amorphous Si–La–B–Zr–O (21.8 at.% Si, 5.6 at.% La, 4.9 at.% B, 2.8 at.% Zr and 64.9 at.% O) by ML-r2SCAN (remark: a learned potential made the glass) => low-frequency dielectric constant 7.41
Sr2Mg3S5 in Cmc21, No. 36, (110) surface by ML-r2SCAN => surface energy 0.62 J m⁻²
WSbI in P63mc, (11-20) surface by ML-r2SCAN+rVV10 => E_vac − E_VBM 4.69 eV
trichromium silicide on zinc oxide (000-1) by ML-r2SCAN with HSE06 band edges (remark: this method failed a lab check) => Schottky barrier to the conduction band -0.10 eV
Sr2Pd2Au2P3 in I-4m2, No. 119, (112) surface by ML-r2SCAN => workfunction 3.95 eV
amorphous Si–Zr–O–N (36.9 at.% Si, 2.4 at.% Zr, 25.5 at.% O and 35.3 at.% N) by ML-r2SCAN with HSE06's shift (remark: a learned potential made the glass; this method failed a lab check) => estimated optical gap E_opt from Tauc extrapolation 3.91 eV
Ru in P63/mmc, dilute Ge solute by ML-r2SCAN => solution enthalpy referenced to the pure solute element 0.22 eV
TlRhMo2O8 in P-3m1 by ML-r2SCAN => E_f -1.70 eV per atom
strontium hafnate/lanthanum scandate heterojunction (substrate: Ba0.5Pb0.5Hf0.75Sn0.25O3(001)) by an ML model of a dielectric-dependent hybrid + SOC (remark: this method failed a lab check) => ΔEv (first layer relative to the second layer) -0.52 eV
KV2SbO8 in P-3, No. 147 by ML-r2SCAN => hole effective mass 4.6 m_0
Cs3VSe4 in P21/m by ML-r2SCAN, quasi-harmonic to first order => r2SCAN-calculated average linear thermal expansivity at T = 300 K 29.8 ppm/°C
ScTa6Ti4Zn2Mo3 in P2/m, No. 10 by ML-r2SCAN => E_f -0.07 eV per atom